Crystal, Space group, Theory, Result
Al8IrRh7, "R3m, #160", ML-r2SCAN, Drude plasma energy ħΩ_p 4.50 eV
Au2CaCo16Sn2Sr, "P2_1/m, #11", ML-r2SCAN, Drude plasma energy ħΩ_p 3.42 eV
AlGa3Sc2Zn10, "I4/mcm, #140", ML-r2SCAN, Drude plasma energy ħΩ_p 4.33 eV
Al2ErGe4Pd4Sc3, "F-43m, #216", ML-r2SCAN, Drude plasma energy ħΩ_p 2.47 eV
Au4IrRh3, "C2/m, #12", ML-r2SCAN, Drude plasma energy ħΩ_p 4.43 eV
AgBa2In, "R3m, #160", ML-r²SCAN+rVV10, Drude plasma energy ħΩ_p 1.95 eV
Tc2VY, "Fm-3m, #225", ML-r2SCAN, plasma energy ħω_p (r2SCAN) 5.96 eV
BaFIn5Sc2Sn, "P4/mmm, #123", ML-r2SCAN, Drude plasma energy ħΩ_p 4.27 eV
LaNiAuAl5, Imm2, ML-r2SCAN, Drude plasma energy ħΩ_p 4.61 eV
Al2Pd2Bi, P4/mbm, ML-r2SCAN, Drude plasma energy ħΩ_p 5.68 eV
RuTl2Zn, "P4/nmm, #129", ML-r2SCAN, Drude plasma energy ħΩ_p 4.11 eV
SrLaN, R3m, ML-r²SCAN+rVV10, Drude plasma energy ħΩ_p 2.12 eV
Ni3Pt16Y6Zr8, "C2/m, #12", ML-r2SCAN, Drude plasma energy ħΩ_p 2.60 eV
Al5CSn3, "P6_3/mcm, #193", ML-r2SCAN, Drude plasma energy ħΩ_p 4.73 eV
Y5Nb2Ga4Ru4Pt, Pmc21, ML-r2SCAN, Drude plasma energy ħΩ_p 2.22 eV
AlNb3Sb3Si2, "Pmmn, #59", ML-r2SCAN, Drude plasma energy ħΩ_p 2.54 eV
BiCCa2Y, "P4/mmm, #123", ML-r²SCAN+rVV10, Drude plasma energy ħΩ_p 1.51 eV
InLa3Nb6V6, "Cm, #8", ML-r2SCAN, Drude plasma energy ħΩ_p 2.01 eV
Mg2ZrCo9, R-3m, ML-r2SCAN, Drude plasma energy ħΩ_p 3.92 eV
AuMg2N, "R-3m, #166", ML-r2SCAN, plasma energy ħω_p (r2SCAN) 4.01 eV
CeCo4B4-type B4LuRh4, -, "ML-r²SCAN, from the Fermi surface", mean plasma energy ħω_p 3.73 eV
BGe2U6, "P-62m, #189", ML-r2SCAN, Drude plasma energy ħΩ_p 1.92 eV
Cu3LaPt, "P2_1/m, #11", ML-r2SCAN, Drude plasma energy ħΩ_p 3.51 eV
Ca3CuNi3, C2/m, ML-r2SCAN, Drude plasma energy ħΩ_p 2.81 eV